Estimates for ideal, clean interfaces

Task: estimate the estimated r²SCAN+rVV10 result for HoTl(100) grown on Bi$_{2}$Te$_{2}$S(0001) (remark: this method failed a lab check: work of separation).
Answer: ideal work of separation 2.1 J/m^2

Task: estimate the estimated r²SCAN+rVV10 result for YGe(010) grown on dinickel boride (110).
Answer: ideal work of separation 3.3 J/m^2

Task: estimate the estimated r²SCAN+rVV10 result for P42/mnm CrO2(110) on Pm-3m KMgF3(110) (remark: this method failed a lab check: work of separation).
Answer: ideal work of separation 0.4 J/m^2

Task: estimate the estimated r²SCAN+rVV10 result for AlGaAs$_{2}$(001) [zincblende (100)] grown on potassium tetrafluoroaluminate (001).
Answer: ideal work of separation 0.2 J/m^2

Task: estimate the estimated r²SCAN+rVV10 result for cadmium(0001) grown on platinum dioxide (100) (remark: this method failed a lab check: work of separation).
Answer: ideal work of separation 2.4 J/m^2

Task: estimate the estimated r²SCAN+rVV10 result for C2/m Hf2Te(001) on Cmcm ZrSi2(010).
Answer: ideal work of separation 2.3 J/m^2

Task: estimate the estimated r²SCAN+rVV10 result for sodium lutetium sulfide (10-14) grown on silver zinc tin sulfide (001).
Answer: ideal work of separation 0.8 J/m^2

Q: What does estimated r²SCAN+rVV10 give for Fm-3m PtSn2(111) on P-6m2 ZrTe(10-10)?
A: The ideal work of separation is 0.6 J/m^2.

Q: What does estimated r²SCAN+rVV10 give for TiGa$_{3}$(112) grown on Ca$_{2}$ZnN$_{2}$(001) (remark: this method failed a lab check: work of separation)?
A: The ideal work of separation is 1.7 J/m^2.

Task: estimate the estimated r²SCAN+rVV10 result for TiRu(110) grown on MgPd(111).
Answer: ideal work of separation 3.4 J/m^2

Task: estimate the estimated r²SCAN+rVV10 result for P6/mmm NdGa2(10-12) on P-6m2 NbN(10-10).
Answer: ideal work of separation 2.2 J/m^2

Q: What does estimated r²SCAN+rVV10 give for C2/c LaNbO4(22-1) on Fm-3m Li2Te(111)?
A: The ideal work of separation is 0.8 J/m^2.

Q: What does estimated r²SCAN+rVV10 give for Fm-3m Pd(100) on I23 Bi12SiO20(100) (remark: this method failed a lab check: work of separation)?
A: The ideal work of separation is 1.4 J/m^2.

Task: estimate the estimated r²SCAN+rVV10 result for Co$_{2}$MnGa(100) grown on Ti$_{3}$AlC(110).
Answer: ideal work of separation 4.9 J/m^2

Q: What does estimated r²SCAN+rVV10 give for TiTc(110) grown on α-W(100)?
A: The ideal work of separation is 5.6 J/m^2.

Q: What does estimated r²SCAN+rVV10 give for I4/mmm TiGa3(001) on Cmc21 Bi2SiO5(110) (remark: this method failed a lab check: work of separation)?
A: The ideal work of separation is 1.9 J/m^2.

Task: estimate the estimated r²SCAN+rVV10 result for dihafnium sulfide (0001) grown on Ta$_{2}$Se(001).
Answer: ideal work of separation 2 J/m^2

Task: estimate the estimated r²SCAN+rVV10 result for scandium monogermanide (111) grown on xenon(100) (remark: this method failed a lab check: work of separation).
Answer: ideal work of separation 0.2 J/m^2

Task: estimate the estimated r²SCAN+rVV10 result for lanthanum fluorosulfide (101) grown on zinc selenide (100).
Answer: ideal work of separation 0.8 J/m^2

Q: What does estimated r²SCAN+rVV10 give for nickel diantimonide (101) grown on cesium lead chloride (100) (remark: this method failed a lab check: work of separation)?
A: The ideal work of separation is 0.4 J/m^2.

Task: estimate the estimated r²SCAN+rVV10 result for P-31m Ta2N(11-2-1) on Pm-3m TiIr3(111).
Answer: ideal work of separation 5 J/m^2

Task: estimate the estimated r²SCAN+rVV10 result for titanium(10-10) grown on KHgF$_{3}$(100) (remark: this method failed a lab check: work of separation).
Answer: ideal work of separation 5.1 J/m^2

Task: estimate the estimated r²SCAN+rVV10 result for B$_{13}$C$_{2}$(01-12) grown on LaZn(110).
Answer: ideal work of separation 3.5 J/m^2

Q: What does estimated r²SCAN+rVV10 give for LaRu$_{2}$(100) grown on dinickel germanide (001)?
A: The ideal work of separation is 3.6 J/m^2.

Q: What does estimated r²SCAN+rVV10 give for R-3m B6P(0001) on I41/a CaZnF4(101)?
A: The ideal work of separation is 2.5 J/m^2.

Task: estimate the estimated r²SCAN+rVV10 result for antimony(0001) bonded to lithium metasilicate (100) (remark: this method failed a lab check: a work of adhesion's change between two substrates).
Answer: ideal work of separation 0.2 J/m^2

Task: estimate the estimated r²SCAN+rVV10 result for chromium tetraboride (101) grown on Ru$_{5}$Si$_{3}$(110).
Answer: ideal work of separation 4.2 J/m^2

Task: estimate the estimated r²SCAN+rVV10 result for erbium(0001) grown on diplatinum silicide (101).
Answer: ideal work of separation 4 J/m^2

Task: estimate the estimated r²SCAN+rVV10 result for Fd-3m YRh2(111) on P6/mmm MgB2(10-10).
Answer: ideal work of separation 3.7 J/m^2

Q: What does estimated r²SCAN+rVV10 give for cubic carbon(111) grown on lead telluride (111)?
A: The ideal work of separation is 1.3 J/m^2.

Q: What does estimated r²SCAN+rVV10 give for indium(101) bonded to Ga-ended Ti$_{2}$GaC(0001) (remark: this method has passed no lab check, and failed one on pairs that react)?
A: The ideal work of separation is 1.5 J/m^2.

Task: estimate the estimated r²SCAN+rVV10 result for Pm-3m LaMg(111) on Pm-3m ScAl3(111).
Answer: ideal work of separation 2.2 J/m^2